ML-r2SCAN gives GaPaN (Cmcm, No. 63) a heat of formation of -1.25 eV/atom.
an ML model of the study of a defect (r²SCAN, against HSE06's band edges) predicts that interstitial H in Hf3TiGe2RuO14 (P-1) (remark: further charges may be stable) has a formation energy of the defect with the Fermi level at mid-gap, under growth conditions that favour it of 0.33 eV.
ML-r²SCAN+rVV10 with HSE06 band edges predicts that R-3m RbErO2(0001) on C2/c Ba2ZnO3(001) (remark: 4f levels left out) has an E$_v$(RbErO$_2$) - E$_v$(Ba$_2$ZnO$_3$) of 2.74 eV.
ML-r2SCAN gives Zr dissolved in Pt at 400 K a free energy of grain boundary segregation of -0.26 eV.
ML-r2SCAN gives the a-ZrO$_2$/Os$_3$Ag interface (remark: a learned potential made the glass; this method failed a lab check) a Φ$_m$,eff of 4.21 eV.
ML-r2SCAN predicts that IrCo$_3$La$_8$ (Cm, No. 8) has an incompressibility of 28.8 GPa.
ML-r²SCAN+rVV10 with HSE06 band edges predicts that Fd$\bar{3}$m SrPd$_2$(100)/C2/c SrSiO$_3$(100) (remark: this method failed a lab check) has an E$_c$ − E$_F$ at the interface of 1.14 eV.
ML-r²SCAN+D4 gives a (100)-oriented Al$_3$W surface (C2/m, No. 12) an electron work function of 4.39 eV.